Machine-learning estimates, not calculations

We ran surrogate HSE06 on a strontium substitutional on yttrium neighboring a silicon substitutional on yttrium in cubic yttrium oxide and found that its E_bind for (Si_Y-Sr_Y)^{2-} formed from Si_Y^{1-} + Sr_Y^{1-} (positive = bound) is 0.01 eV.